Approximate values: calculated results with some random noise added.

The approximate r²SCAN+rVV10 with HSE06 band edges prediction for the electron barrier from SnSe into InSe of the InSe/SnSe vdW heterojunction is about -1.21 eV.
For S migration by the vacancy mechanism in SiC (P63mc, 4H, on Si's site, paired with a vacancy of Si, charge +1, unpaired electrons: 1), the energy at the top of the highest solute-atom jump at the approximate r²SCAN level of theory is 1.23 eV.
What does approximate r²SCAN give for the ΔE_seg (deepest site) of Zn in the Pd matrix (T = 900 K)? about -0.11 eV.
The approximate r²SCAN+rVV10 with HSE06 band edges prediction for the hole barrier from NdRhO3 into RbYS2 of the orthorhombic perovskite NdRhO3 (100)/rhombohedral RbYS2 (10-11) interface (remark: 4f levels left out) is 0.6 eV.
Property: hole barrier from Rb2Se3 into Co3O4; system: the orthorhombic Rb2Se3 (010)/cubic Co3O4 (100) interface; approximate r²SCAN+rVV10 with HSE06 band edges value: about 0.63 eV.
Property: metastable Ec − ε(2+/+); system: the N-H pair (N_{O}–H_{i}) in rhombohedral lanthanum aluminum oxide (remark: the host may rearrange around N_O–H_i(+2)); approximate HSE value: about 3.99 eV.
The approximate HSE06 + spin-orbit coupling functional places the hole barrier from Al0.75Ga0.25P0.8125Sb0.1875 into Si0.0625Ge0.9375 for Al0.75Ga0.25P0.8125Sb0.1875/SiGe (Ge content 93.75%), (110) orientation, at the in-plane lattice constant of GaAs at -0.89 eV.
Using approximate HSE, we find that the dopant energy at the interface relative to that in bulk Si0.75Ge0.25 for H as an interstitial at the interface of Si on Si0.75Ge0.25(001) (1.66×10¹⁴ per cm²) (remark: the alloy is an ordered stand-in) is about -0.05 eV.
We report the approximate r²SCAN solute-vacancy binding energy (positive = attractive) for vacancy-mediated Ta diffusion on the Al sublattice in fcc aluminium as about 0.08 eV.
Approximate r²SCAN+rVV10 with HSE06 band edges puts the φBn for a cubic NiAl (110)/cubic Ag2O (110) stack (remark: this method failed a lab check: a barrier's change between two metals on one substrate) at about 0.2 eV.
